Estimated by a model fitted to DFT

hexagonal titanium(0001)/tetragonal pentatantalum trisilicide (110) / ML-r2SCAN+rVV10 / work of separation 5.1 J/m²
orthorhombic Ru2Si(001)/orthorhombic hafnium monosilicide (110) / ML-r2SCAN+rVV10 / work of separation 4.5 J/m²